Machine-learning estimates, not calculations

Task: estimate the ML-DFT-HSE06 result for Ag on Hf's site next to Ba on Hf's site in monoclinic HfO2 (space group P21/c).
Answer: pair binding energy (Ag(Hf) (q = -1) + Ba(Hf) (q = -1) → (Ag(Hf)-Ba(Hf)) (q = -2), positive = bound) 1.4 eV

Task: estimate the ML-predicted DFT-HSE06 result for a magnesium–hydrogen defect pair (Mg(Si)–Hᵢ) in sinoite (Si₂N₂O) (remark: shallow levels aren't counted).
Answer: ε(0/+) − Ev 0.63 eV

Task: estimate the ML-predicted DFT-r2SCAN result for Mn migration by the interstitial mechanism in SiC (space group P63mc) (4H, charge +2).
Answer: migration barrier 2.8 eV

Q: What does estimated DFT-HSE06 give for a scandium–hydrogen defect pair (Sc(In)–Hᵢ) in cubic In₂O₃?
A: The pair binding energy (Sc(In) (q = 0) + Hᵢ (q = +1) → (Sc(In)-Hᵢ) (q = +1), positive = bound) is 0.17 eV.